These calculated values have been blurred a little, so none is exact.

For reference, the approximate HSE06 binding energy (positive if they attract) (between neutral defects) for fluorine replacing oxygen neighboring zirconium replacing gallium in beta-Ga$_{2}$O$_{3}$ (C2/m) is -0.85 eV.
[approximate HSE06 with spin–orbit coupling] The shift of the electron barrier for Ga substituting for Ge in plane 2 (site 3, 2 Ge and 2 Si neighbors) at the a-Ti$_{0.33}$(Si,Ge)0.67/Si$_{0.5}$Ge$_{0.5}$ interface, sample 2 is about 0.24 eV.
Within the approximate r²SCAN+rVV10 with HSE06 band edges approximation, the electron barrier for MnIr(110)/cubic BN(110) (remark: this method failed a lab check: a barrier's change between two metals on one substrate) takes the value about 2.74 eV.
Here the transition level above valence band (0/-2) for phosphorus replacing germanium neighboring yttrium replacing germanium in α-quartz GeO$_{2}$ (P3$_{1}$21) (remark: the host may rearrange around P_Ge–Y_Ge(-2); at or just beyond a band edge in HSE06) is given by approximate PBE0 as 5.72 eV.
If you need the electron barrier for Ir2Si on Si(111), with segregated Sc (remark: this method failed its lab check), approximate r²SCAN with HSE06 band edges gives 0.3 eV.
For the shift of the electron barrier for a-Ti$_{0.50}$Si$_{0.50}$/Si (contact sample 17, dopant: Sn_Si, plane 3, site 1, NN: 4 Si), the approximate r²SCAN (VASP, unrelaxed, k points: 4, spin orbit: False) value is about 0.0 eV.
